Estimates for ideal, clean interfaces

GaP (100) [F-43m] grown on Cu2HgGeS4 (001) [I-42m] | surrogate r2SCAN+rVV10 | work of separation (WoS) 1.31 J/m2
Pnma IrGe(011) on Immm Rb2PtS2(001) | surrogate r2SCAN+rVV10 (remark: this method failed a lab check: work of separation) | work of separation (WoS) 0.57 J/m2
Pd3Sn (100) [Pm-3m] grown on SrMg (110) [Pm-3m] | surrogate r2SCAN+rVV10 | work of separation (WoS) 2.83 J/m2
Cmcm YSi(010) on Fm-3m Mg2Ge(111) | surrogate r2SCAN+rVV10 (remark: this method failed a lab check: work of separation) | work of separation (WoS) 1.44 J/m2